Surrogate-model predictions

[surrogate HSE06] m-HfO2, interstitial vanadium atom neighboring an interstitial vanadium atom (remark: shallow levels aren't counted): trap level Et − Ev (6+/4+) = 1.89 eV